Estimated by a model fitted to DFT

tetragonal Cu2ZnGeS4(110) deposited on monoclinic SrSiO3(11-1); ML-predicted r2SCAN+rVV10; work of separation 0.5 J/m²
Sn(100) on VSi-ended V3Si(001) (A15 structure); ML-predicted r2SCAN+rVV10 (remark: this method has passed no lab check, and failed one on pairs that react); work of separation 2.41 J/m²